Estimates from a network trained on simulations for real and hypothetical materials (not calculations):

Task: estimate the ML-r²SCAN result for LaMg₄Ag₂ in P4₂/mnm.
Answer: DOS(EF) 0.55 per eV per atom

Task: estimate the ML-r²SCAN+rVV10 result for CuMnSe₄ in P2/m.
Answer: DOS(EF) 0.36 per eV per atom

Task: estimate the ML-r²SCAN result for Hg₃Mg₂Ga₃In in Amm2.
Answer: DOS(EF) 0.33 per eV per atom

Task: estimate the ML-r²SCAN result for RbMg₄ in I4/mmm.
Answer: DOS(EF) 0.49 per eV per atom

Task: estimate the ML-r²SCAN result for Hf₃MnIr₂ in Cmmm.
Answer: DOS(EF) 0.39 per eV per atom

Q: What does ML-r²SCAN give for Zn4Ag2PdAu10 in F-43m?
A: The DOS(EF) is 0.27 per eV per atom.

Q: What does ML-r²SCAN give for Lu₂Zr₃MnNi₆Ge₆ in Cm?
A: The DOS(EF) is 0.32 per eV per atom.

Q: What does ML-r²SCAN+rVV10 give for NaAg₂TcBr₈ in P2/m?
A: The DOS(EF) is 0.30 per eV per atom.

Q: What does ML-r²SCAN give for BaZnIn2Sn2Pd8Au3 in Cmmm?
A: The DOS(EF) is 0.34 per eV per atom.

Task: estimate the ML-r²SCAN result for Zr2NiRuAu2 in Ibam.
Answer: DOS(EF) 0.30 per eV per atom

Q: What does ML-r²SCAN give for Am₃SbO₃ in C2/m?
A: The DOS(EF) is 0.7 per eV per atom.

Q: What does ML-r²SCAN give for Mn₅Sn₁₀Ge₆P₄ in P3̄m1?
A: The DOS(EF) is 0.27 per eV per atom.